Surrogate-model predictions

Compound, Case, Theory, Binding energy (positive if they attract) (Fe_Si(0) + O_i(0) → Fe_Si–O_i(0)) [eV]
low quartz (SiO₂), Fe_Si-Oᵢ, ML-HSE06 hybrid DFT, 1.6